Machine-learning estimates, not calculations

## β-Ga2O3 (space group C2/m), substitutional Sb on the Ga site in the first coordination shell of Mn substituting for Ga
ML-estimated HSE06 results
stabilization energy of the pair in Mn_Ga(+1) + Sb_Ga(+2) → Mn_Ga–Sb_Ga(+3): -0.56 eV

## wurtzite GaN (space group P63mc), Na on Ga's site next to Re on Ga's site
ML-HSE06 results
binding energy (positive if they attract) (between neutral defects): 4.6 eV

## monoclinic HfO2, Lu at a Hf site next to a Hf_i interstitial
ML-HSE06 results
binding energy (positive if they attract) (between neutral defects): 4.92 eV

## α-quartz SiO2, Be_Si-Ge_Si pair
surrogate HSE06 results
binding energy of the -2 complex: 0.14 eV

## rutile TiO2 (space group P42/mnm), Li_Ti-Se_O pair
surrogate HSE06 results
stabilization energy of the pair in Li_Ti(-1) + Se_O(+4) → Li_Ti–Se_O(+3): 1.98 eV

## 4H-SiC (space group P63mc), one C atom in place of a host Si atom with a single Ga atom replacing C as its nearest neighbour
estimated HSE06 results
remark: shallow levels aren't counted
transition level above valence band (+2/+1): 0.27 eV

## Al2O3, interstitial I with charge +1, θ-phase
ML-estimated r2SCAN results
migration barrier: 0.36 eV

## diamond cubic Si (space group Fd-3m), pair made of a potassium interstitial and a vanadium interstitial
surrogate HSE results
remark: shallow levels aren't counted
double donor level (+2/+1) above E_v: 0.6 eV

## monoclinic ZrO2 (space group P21/c), Ti on Zr's site next to W on Zr's site
estimated HSE06 results
complex binding energy with E_F at the host's own trapped hole's level: -0.02 eV

## rock-salt MgO, Ga on Mg's site next to Zn on Mg's site
ML-estimated HSE06 results
remark: shallow levels aren't counted
transition level for +1/-1 relative to the VBM: 5.63 eV

## bulk 2H-MoS2, complex of Si at a site normally held by S and Mg on the Mo sublattice at nearest-neighbour separation
surrogate HSE06 results
pair binding energy for a Fermi level at the conduction band's bottom: -0.67 eV